rhombohedral K₂Zr(BrO₃)₆ (space group R3̄, #148) was studied in ML-HSE06 hybrid DFT, where its high-frequency relative permittivity equals 3.01.
Within ML-HSE06 hybrid DFT, RbReO4·H2O (space group P-1) is found to have a high-frequency relative permittivity of 2.42.